Surrogate-model predictions for materials that may not exist (not simulated directly).

Ca(AsF<sub>6</sub>)Br (space group I222) by ML-r²SCAN+rVV10 (remark: without LO-TO splitting) → highest zone-center phonon frequency 710 cm-1
Rh(111)/Ru-terminated RuSi(111) interface by ML-r²SCAN+rVV10 (remark: this method failed a lab check) → work of separation 4.3 J/m²
a-Hf<sub>0.7</sub>Ge<sub>0.3</sub>O<sub>1.45</sub>N<sub>0.36</sub> in contact with GaN by ML-r²SCAN with hybrid band edges (remark: a learned potential made the glass; this method failed a lab check) → electron barrier 1.4 eV
a-Ge<sub>42</sub>In<sub>34</sub>Te<sub>24</sub> by ML-r²SCAN+rVV10 (remark: a learned potential made the glass) → density 5.9 g/cm³